# Properties predicted by machine learning for known or invented materials

Formula & Space group & Case & Functional & Surface energy per unit area [J/m2] \\
\hline
Fe$_4$Ti$_2$O$_9$ & Cc & (110) face & ML-r²SCAN & 1.10 \\